# Machine-learning estimates for real and hypothetical materials (not calculations)

We ran ML-r²SCAN on CuSe10Si2SnY3 [#8] (temperature: 300 K) and found that its monoisotopic lattice thermal conductivity is 0.60 W/(m·K). We ran ML-r2SCAN+rVV10 on C5H16N2O11S2U [#2] (temperature: 300 K) and found that its monoisotopic lattice thermal conductivity is 1.24 W/(m·K). When AgBaLaSSe2 [#63] (temperature: 300 K) is calculated with ML-r2SCAN+rVV10, the monoisotopic lattice thermal conductivity is 1.96 W/(m·K). We ran ML-r²SCAN on O6SW [#7] (temperature: 300) and found that its isotope-pure κ_ph at room temperature, averaged over directions (BTE, r2SCAN) is 2.74 W/(m·K). When inverse perovskite Ba3OSi is calculated with ML-r2SCAN+rVV10, the isotope-pure κ_ph at room temperature, averaged over directions (BTE, r2SCAN) is 1.46 W/(m·K). When Sm6SeO12 [R-3] is calculated with ML-r²SCAN, the isotope-pure κ_ph at room temperature, averaged over directions (BTE, r2SCAN) is 4.9 W/(m·K). We ran ML-r²SCAN on Al5Bi3O12 [#1] (temperature: 300) and found that its isotope-pure κ_ph at room temperature, averaged over directions (BTE, r2SCAN) is 2.64 W/(m·K). When Nb2O9Sr3Tc [#164] (temperature: 300 K) is calculated with ML-r2SCAN+U, the monoisotopic lattice thermal conductivity is 4.0 W/(m·K). When AsAtCa2 [#202] is calculated with ML-r2SCAN+rVV10, the isotope-pure κ_ph at room temperature, averaged over directions (BTE, r2SCAN) is 1.60 W/(m·K). When OSZn2 [#122] is calculated with ML-r²SCAN, the isotope-pure κ_ph at room temperature, averaged over directions (BTE, r2SCAN) is 21.8 W/(m·K). When CdHK2Sb [#11] (temperature: 300 K) is calculated with ML-r²SCAN, the monoisotopic lattice thermal conductivity is 1.12 W/(m·K). We ran ML-r²SCAN on CaPr2Te4 [#122] and found that its isotope-pure κ_ph at room temperature, averaged over directions (BTE, r2SCAN) is 0.83 W/(m·K). We ran ML-r²SCAN on Ag2MnSe4Si [#4] and found that its isotope-pure κ_ph at room temperature, averaged over directions (BTE, r2SCAN) is 0.43 W/(m·K). When ordered Cs0.75Rb0.25MgAs [#2] (temperature: 300 K) is calculated with ML-r2SCAN+rVV10, the monoisotopic lattice thermal conductivity is 1.21 W/(m·K). We ran ML-r2SCAN+U on Cr2Mg3Ni2O8 [#63] (temperature: 300 K) and found that its monoisotopic lattice thermal conductivity is 16.8 W/(m·K). We ran ML-r²SCAN on AlIn2Mg6O6Se12Ta3 [#146] (temperature: 300 K) and found that its monoisotopic lattice thermal conductivity is 4.0 W/(m·K). We ran ML-r²SCAN on Ba2CaHf3NaO12Ta [#1] (temperature: 300) and found that its isotope-pure κ_ph at room temperature, averaged over directions (BTE, r2SCAN) is 1.65 W/(m·K). We ran ML-r²SCAN on Rb4Cd3Zn3Ge2Se12 [C2/c] and found that its isotope-pure κ_ph at room temperature, averaged over directions (BTE, r2SCAN) is 0.41 W/(m·K). When SrTaBe3CrO8 [P21] (at 300 K) is calculated with ML-r2SCAN+U, the monoisotopic lattice thermal conductivity is 5.7 W/(m·K). We ran ML-r²SCAN on GaTaO4 (gallium tantalate) [#30] and found that its isotope-pure κ_ph at room temperature, averaged over directions (BTE, r2SCAN) is 6.6 W/(m·K). We ran ML-r²SCAN on BaGeN2 [#64] (temperature: 300 K) and found that its monoisotopic lattice thermal conductivity is 3.4 W/(m·K). We ran ML-r²SCAN on AlInS3 [#62] (temperature: 300 K) and found that its monoisotopic lattice thermal conductivity is 4.0 W/(m·K). We ran ML-r2SCAN+rVV10 on ordered HgIn3SnAs0.5P4.5 [#5] and found that its isotope-pure κ_ph at room temperature, averaged over directions (BTE, r2SCAN) is 4.5 W/(m·K). We ran ML-r2SCAN+rVV10 on AuCrO4 [P-1] (at 300 K) and found that its monoisotopic lattice thermal conductivity is 3.20 W/(m·K). We ran ML-r²SCAN on AgBi2O9RuW [#164] (temperature: 300 K) and found that its monoisotopic lattice thermal conductivity is 1.17 W/(m·K). When PbSr2O5 [Pmmn] (at 300 K) is calculated with ML-r²SCAN, the monoisotopic lattice thermal conductivity is 3.4 W/(m·K). We ran ML-r2SCAN+rVV10 on ordered CdTe0.5Se0.5 [#156] (temperature: 300 K) and found that its monoisotopic lattice thermal conductivity is 3.6 W/(m·K). We ran ML-r²SCAN on AgAlSSe [#63] (temperature: 300 K) and found that its monoisotopic lattice thermal conductivity is 0.93 W/(m·K). We ran ML-r2SCAN+U on MgFe2O4 [Fd-3m] (at 300 K) and found that its monoisotopic lattice thermal conductivity is 20.3 W/(m·K). When Ga2GeP4Zn [#186] is calculated with ML-r²SCAN, the isotope-pure κ_ph at room temperature, averaged over directions (BTE, r2SCAN) is 56 W/(m·K). When Rb6PtGe2S8 [P-1] (temperature: 300) is calculated with ML-r2SCAN+rVV10, the isotope-pure κ_ph at room temperature, averaged over directions (BTE, r2SCAN) is 0.57 W/(m·K). When CsLaO4Si [#19] (temperature: 300) is calculated with ML-r²SCAN, the isotope-pure κ_ph at room temperature, averaged over directions (BTE, r2SCAN) is 1.50 W/(m·K).